A fitted model's guesses for materials that may not exist (not calculations)

crystal & method & remark & barrier height for electrons going from the first layer to the second layer [eV] \\
\hline
Al0.125Ga0.875As/AlAs on ZnSe(001) & ML-HSE06 with spin–orbit coupling & this method failed a lab check & 0.00 \\